## Rh2P(111) (Fm-3m)/SrMnO3(111) (Pm-3m)
ML-r2SCAN+rVV10 results
remark: this method failed a lab check
ideal work of separation: 1.90 J m⁻²